- 81.2SiO2-14.6CaO-4.2B2O3 glass (mol%): ML-r2SCAN+rVV10 (remark: a learned potential made the glass) Young's modulus 61 GPa
- tetragonal TiGeIr2Pt2Al2 [P-4m2]: ML-r2SCAN plasma frequency 3.86 eV
- triclinic Ca2(Se2O5)(SeO3) [P-1], Br dopant on an O site: ML-r2SCAN with HSE06 band edges (remark: further charges may be stable) (-/0) charge transition level above the VBM 2.95 eV
- Pm-3n Nb3Sn(111) on R-3m TlBiTe2(0001): ML-r2SCAN+rVV10 with HSE06 band edges (remark: this method failed a lab check) n-type barrier height -0.34 eV
- AgMg(110) on Ta2O5(111) (B-type pentoxide structure): ML-r2SCAN+rVV10 (remark: this method failed a lab check) W_sep 1.08 J/m²
- rhombohedral Fe3Al13 [R3c]: ML-r2SCAN shear modulus 71 GPa
- amorphous SiO2/HfO2 with an oxide layer of 75% Mg and 25% Eu: ML-r2SCAN (remark: a learned potential made the glass; this method failed a lab check; the HfO2 is largely crystalline) threshold voltage shift ΔV_th -0.367 V
- triclinic ZrScInAgBiPt [P-1]: ML-r2SCAN electron effective mass 0.86 m_e
- orthorhombic Ca15Y6Hf4Si2N24 [Pbcn]: ML-HSE06 optical permittivity ε_opt 5.72
- triclinic Ba2IrUS6 [P-1]: ML-r2SCAN, with PBEsol+U's ε∞ ε(0) 25.5
- triclinic Ba2CaGeH4Cl6 [P-1]: ML-r2SCAN ΔH_f -1.73 eV/atom
- Ge30As13Ga5Se52 glass: ML-HSE06 (remark: a learned potential made the glass) predicted band gap excluding tail states 1.98 eV